Estimates, from a fitted model

# ML-estimated thermal conductivity [W/(m K)]; ML-estimated incompressibility [GPa]; ML-estimated energy of formation [eV/atom]; ML-estimated volume per atom [Å³]; ML-estimated Vickers hardness [GPa]
PdZnAs | 14, 110, -0.41, 16.33, 3.3
Fe2SnC10Br2O10 | 3.3, 16, -0.74, 18.74, 3.3
Na2SeS3 | 1.0, 21, -0.72, 23.8, 1.0
Tl2Ca(SeO4)2 | 1.0, 41, -1.38, 16.12, 2.1
CaH6C2S7 | 1.3, 15, -0.38, 16.30, 1.2
Cs6Ag3Ru2Cl15 | 0.45, 22, -1.50, 28.9, 1.3
Pb0.3O0.7I2 | 0.70, 15, -0.41, 34.6, 1.0
Ga2SnTe | 5.3, 50, -0.23, 29.4, 2.7
KTlTe2 | 0.63, 18, -0.62, 35.0, 0.64
InP0.89Sb0.11 | 13, 66, -0.32, 26.3, 4.5
VAg3Se4 | 0.75, 24, -0.34, 26.4, 1.3
Dy0.08Lu0.92Ni2 | 15, 140, -0.47, 14.93, 7.3
InAlO3 | 14, 210, -2.68, 10.66, 12
Er2S3O9 | 2.4, 31, -2.38, 14.75, 3.3
Eu3Ge2P4 | 2.5, 54, -1.00, 23.9, 4.9
MnGe2 | 11, 90, -0.07, 15.04, 4.7
CaLaBO4 | 3.0, 110, -3.42, 13.06, 6.5
Ga2NiSe4 | 3.7, 39, -0.66, 22.4, 2.8
Pt0.6Sn0.4Se2 | 4.6, 41, -0.41, 22.8, 1.5
Tb2GeSeS4 | 1.2, 66, -1.61, 21.9, 3.6
Eu5Al2As6 | 1.6, 52, -1.22, 26.8, 3.8
MgFe2F8 | 4.1, 44, -2.88, 12.70, 3.7
CaAsF7 | 2.2, 20, -2.92, 14.43, 1.7
Fe5Gd2.96Pb0.04O12 [Ia-3d] | 4.7, 160, -2.53, 12.10, 11